Predictions of a model fitted to DFT for real and hypothetical materials (not simulated directly).

the interface between TiAl(101) and MgTiO₃(10−14) was studied in ML-r2SCAN+rVV10 with HSE06 band edges, where its n-type Schottky barrier height equals 0.8 eV. the interface between Ir(001) and YAlO₃(100) was studied in ML-r2SCAN+rVV10 with HSE06 band edges, where its n-type Schottky barrier height equals 3.8 eV. Within ML-r2SCAN+rVV10 with HSE06 band edges, Os(0001) on LiF(110) (rock salt structure) is found to have an n-type Schottky barrier height of 6.3 eV. Within ML-r2SCAN+rVV10 with HSE06 band edges, the interface between Ta(110) and Sc₂Si₂O₇(110) is found to have an n-type Schottky barrier height of 1.6 eV. Within ML-r2SCAN+rVV10 with HSE06 band edges, the interface between Ni(111) and YPO₄(100) is found to have an n-type Schottky barrier height of 3.7 eV. CuPd(110) on SrO-ended SrTiO3(001) (cubic perovskite structure) was studied in ML-r2SCAN+rVV10 with HSE06 band edges, where its n-type Schottky barrier height equals 1.5 eV. the interface between Cu₃Au(111) and quartz-type GeO₂(0001) was studied in ML-r2SCAN+rVV10 with HSE06 band edges, where its n-type Schottky barrier height equals 0.5 eV. Within ML-r2SCAN+rVV10 with HSE06 band edges, the interface between Re(0001) and GaN(11−20) is found to have an n-type Schottky barrier height of 1.1 eV. Within ML-r2SCAN+rVV10 with HSE06 band edges, the interface between Mo(110) and Li₂O(110) is found to have an n-type Schottky barrier height of 2.9 eV. the interface between Rh(111) and SnO₂(110) was studied in ML-r2SCAN+rVV10 with HSE06 band edges, where its n-type Schottky barrier height equals 0.2 eV. the interface between CuAu(101) and Ca-terminated CaZrO₃(010) was studied in ML-r2SCAN+rVV10 with HSE06 band edges, where its n-type Schottky barrier height equals 2.5 eV. the interface between V(110) and AlF₃(10−10) was studied in ML-r2SCAN+rVV10 with HSE06 band edges, where its n-type Schottky barrier height equals 3.5 eV.